Crystal & Space group & Theory & r2SCAN-calculated gap in the absence of spin-orbit effects [eV] \\
\hline
InBiF4 & P21/c & ML-r2SCAN meta-GGA & 2.87 \\